Learned estimates of DFT results (not calculations):

When AlAs(001) with a WNi₄ overlayer is calculated with ML-DFT-r2SCAN, the interfacial energy γ is 0.92 J m⁻².